Surrogate-model predictions

HgCdTe2(112) [P-4m2] [zincblende (110)] covered by gallium(III) selenide (010) [Cc] by surrogate r2SCAN+rVV10 -> interfacial work of separation 0.34 J m⁻²
Pnma TiB(001) on F-43m ZnTe(110) by surrogate r2SCAN+rVV10 (remark: this method failed a lab check: work of separation) -> interfacial work of separation 2.06 J m⁻²
dititanium oxide (0001) [P-3m1] covered by Cu3Al(100) [Pmmn] by surrogate r2SCAN+rVV10 -> interfacial work of separation 3.96 J m⁻²
Fm-3m Pd(100) on Pca21 Bi2MoO6(100) by surrogate r2SCAN+rVV10 (remark: this method failed a lab check: work of separation) -> interfacial work of separation 1.3 J m⁻²
C2/m Nb2Se(100) on Pm-3m LuPd(110) by surrogate r2SCAN+rVV10 -> interfacial work of separation 2.15 J m⁻²
boron arsenide (110) [F-43m] covered by ScRh3(110) [Pm-3m] by surrogate r2SCAN+rVV10 (remark: this method failed a lab check: work of separation) -> interfacial work of separation 3.6 J m⁻²
R-3m B13C2(0001) on P-3m1 TiTe2(0001) by surrogate r2SCAN+rVV10 -> interfacial work of separation 1.15 J m⁻²
Pb(001) on GeO2(100) (rutile structure) by surrogate r2SCAN+rVV10 (remark: this method failed a lab check: a work of adhesion's change between two substrates) -> interfacial work of separation 0.47 J m⁻²